Estimates for ideal, clean interfaces

We ran ML-predicted r2SCAN+rVV10 on PrHg(110) with a β-Co(110) overlayer and found that its ideal work of separation is 3.08 J/m².